Machine-learning estimates, not calculations

Crystal	Case	Method	Complex binding energy (energy released on pairing) for Al_Zn^+1 + Li_i^+1 ⇌ (Al_Zn-Li_i)^+2 [eV]
zincite (zinc monoxide)	(Li_i–Al_Zn) defect complex	surrogate HSE06	-0.59